Machine-learning estimates for possibly hypothetical materials (not first-principles results)

[ML-r2SCAN] ordered Sc2Nb0.5Ta0.5Mo2C5 (R3m): bulk modulus = 270 GPa